Estimates, from a fitted model

# ML-estimated lattice constant a [Å]; ML-estimated volume per atom [Å³]; ML-estimated rigidity [GPa]
Zn0.34Co0.66S (#186) = 4.530, 17.3, 34
Co2VGa0.4Si0.6 (#225) = 5.880, 11.7, 90
CeGe11Pr (#139) = 6.38, 20, 43
EuMnSn (#129) = 4.612, 26, 30
Zn(AlH4)2 (P-3m1) = 5.706, 12.6, 10
Sr3O4 (Pm-3n) = 7.18, 16.4, 42
ZnGaCuSn2 (#164) = 4.466, 19.9, 27
CoI3 (#176) = 6.56, 34, 7.7
K2CuCl4 (P31c) = 6.43, 27, 7.4
Gd2Al6Ga4Pt (#166) = 4.707, 18.8, 52
Sr3NiIr2O9 (#194) = 5.099, 12.3, 42
LiAs0.94P0.06F6 (#148) = 5.141, 11.7, 17
InAsBr5 (P4/mmm) = 7.00, 33, 6.9
AlCs3S3 (#148) = 11.43, 35, 7.5
La1.5Ce1.5InN0.92 (#221) = 4.918, 27, 36
VGa(PbO3)2 (P4mm) = 5.296, 14.5, 29
ErFe4P12 (#204) = 7.71, 13.8, 120
NaHI2F12 (#140) = 9.02, 14.7, 9
Mn0.4Mg0.6As0.968 (#194) = 4.429, 19.8, 34
Sm0.25Sr0.75Si2Ru2 (#139) = 5.039, 17.8, 66
Cd0.7Zn0.3S (#216) = 5.510, 23, 21
LiSmO2 (#194) = 4.242, 13.2, 51
Cs2NaRhBr6 (#166) = 10.14, 33, 8
SbS2 (#129) = 4.323, 24, 18